Surrogate-model predictions

With ML-estimated DFT-HSE06, we obtain for Ti on Ga's site next to interstitial C in wurtzite GaN in P63mc a binding energy of the complex for Fermi level at the conduction band minimum (energy cost of separating the pair) of 1.48 eV.
Calculations on the Be-C pair ($\mathrm{Be_{Hf}}$–$\mathrm{C_{i}}$) in monoclinic hafnium dioxide in P2$_{1}$/c with ML-estimated DFT-HSE06 yield a binding energy of the complex for Fermi level at the conduction band minimum (energy cost of separating the pair) of -0.44 eV.
With estimated DFT-HSE06, we obtain for S on Si's site next to a vacancy of Ge in zinc-blende SiGe in F-43m (an ordered alloy) a binding energy of the complex for $\mathrm{S_{Si}}^{0}$ + $\mathrm{v_{Ge}}^{2-}$ -> ($\mathrm{S_{Si}}$-$\mathrm{v_{Ge}}$)$^{2-}$ (energy cost of separating the pair) of 2.4 eV.
Calculations on the vacancy-Cu pair ($\mathrm{v_{Si}}$–$\mathrm{Cu_{i}}$) in low quartz (silicon dioxide) with ML-estimated DFT-HSE06 yield a binding energy of the complex for $\mathrm{v_{Si}}^{4-}$ + $\mathrm{Cu_{i}}^{+}$ -> ($\mathrm{v_{Si}}$-$\mathrm{Cu_{i}}$)$^{3-}$ (energy cost of separating the pair) of 5.4 eV.